Estimates, from a fitted model

Columns: ML-estimated Debye θ [K]; ML-estimated Young's modulus [GPa]; ML-estimated formation enthalpy [eV/atom]; ML-estimated melting temperature [kelvin]
Tl2Na6Sb3 is 170 27.7 -0.40 830
Ga11VPr is 290 109 -0.27 890
Ta0.4Zr0.6 [Im-3m] is 170 64 -0.04 2000
CsHg1.95Cd0.05 is 87 14.4 -0.28 490
V0.79Mn0.21 is 430 151 -0.11 1800
CuRb is 120 11.1 0.15 570
SSn4Ru is 270 112 -0.30 1100
Zr2Ni0.3Fe0.7 is 250 79 -0.24 1300
Ta0.42Nb0.58NO is 540 320 -2.01 2000
Sr3Pd4Ga4 is 240 78 -0.74 1100
SiMo4Te8 is 210 72 -0.38 1400
Sm3Co5O12 is 490 213 -2.31 2000
GeDy2Au3 is 200 101 -0.81 1600
AgYAs2 is 280 106 -0.82 1400
TaSiOs is 300 314 -0.58 2400
Ir2NbSi2 is 300 237 -0.70 2100